## Ge(SO$_{3}$)$_{2}$ [Pa$\bar{3}$, #205], substitutional Sb on the Ge site (SbGe), growth conditions giving the lowest defect formation energy
ML-r²SCAN with HSE06 band edges results
remark: further charges may be stable
formation energy (E$_{F}$ = E$_{g}$/2): 1.18 eV

## Mn$_{2}$CuPdPt$_{12}$ [P$\bar{3}$m1, #164]
ML-r²SCAN results
bulk elastic modulus: 236 GPa

## Th$_{3}$Si$_{4}$(112) [Immm, #71]
ML-r²SCAN results
surface energy γ: 1.08 J m⁻²

## RaSrZnN$_{2}$ [I4mm, #107]
ML-r²SCAN results
remark: without LO-TO splitting
maximum zone-center phonon frequency (no LO-TO splitting): 669 cm⁻¹